Approximate values from a learned model for known or invented materials

HfBi on amorphous HfO2 by ML-r2SCAN (remark: a learned potential made the glass; this method failed a lab check) → effective work function (EWF) 3.59 eV
ZrBa2Se4 in P21/m, (010)-oriented surface, from the bulk band edges by ML-HSE06 → ionization potential (IP) 6.25 eV
Sr0.5Pb0.5Hf0.25Ge0.75O3/YAlxIn1−xO3 (x = 0.75) heterojunction (substrate: Sr0.5Pb0.5Hf0.25Ge0.75O3(001)) by an ML model of a dielectric-dependent hybrid+SOC (remark: this method failed a lab check) → conduction band offset of YAl0.75In0.25O3 with respect to Sr0.5Pb0.5Hf0.25Ge0.75O3 2.49 eV
lithium zinc phosphide in Amm2, (211)-oriented surface by ML-r2SCAN → specific surface energy 0.66 J/m2